BiGa₂F₉ (P321), for T = 300 K by ML-DFT (r2SCAN) -> monoisotopic lattice thermal conductivity 1.80 W m⁻¹ K⁻¹
Ni₂CdSiTe₄ (I4̄2m) by ML-r²SCAN+rVV10 -> lattice contribution to the thermal conductivity at room temperature (directional average, single isotope per element, r2SCAN + BTE) 3.03 W m⁻¹ K⁻¹
SrSi(BO₃)₂ (Ibam), for T = 300 K by ML-DFT (r2SCAN) -> monoisotopic lattice thermal conductivity 5.4 W m⁻¹ K⁻¹
CdGa₂GeAs₄ (I4̄2m) by ML-r²SCAN+rVV10 -> lattice contribution to the thermal conductivity at room temperature (directional average, single isotope per element, r2SCAN + BTE) 12.7 W m⁻¹ K⁻¹
NaCaPO₄ (P2₁/c), for T = 300 K by ML-DFT (r2SCAN) -> monoisotopic lattice thermal conductivity 1.88 W m⁻¹ K⁻¹
Ba3SrNb2N6 (P212121), at 300 K by ML-DFT (r2SCAN) -> monoisotopic lattice thermal conductivity 1.22 W m⁻¹ K⁻¹
RbAlP₄O₁₂ (C2/m), for T = 300 K by ML-DFT (r2SCAN) -> monoisotopic lattice thermal conductivity 1.57 W m⁻¹ K⁻¹
NaH₂S₃ (P1), temperature: 300 by ML-DFT (r2SCAN) -> lattice contribution to the thermal conductivity at room temperature (directional average, single isotope per element, r2SCAN + BTE) 0.64 W m⁻¹ K⁻¹
Yb₂Te₅O₁₃ (P1̄), for T = 300 K by ML-DFT (r2SCAN) -> monoisotopic lattice thermal conductivity 1.91 W m⁻¹ K⁻¹
Gd₂O₂S (I4/m), for T = 300 K by ML-DFT (r2SCAN) -> monoisotopic lattice thermal conductivity 9.8 W m⁻¹ K⁻¹
Cd4CaSe5 (Cmc21), temperature: 300 by ML-DFT (r2SCAN) -> lattice contribution to the thermal conductivity at room temperature (directional average, single isotope per element, r2SCAN + BTE) 2.37 W m⁻¹ K⁻¹
NaMgTeO4 (C2/m), at 300 K by ML-DFT (r2SCAN) -> monoisotopic lattice thermal conductivity 2.89 W m⁻¹ K⁻¹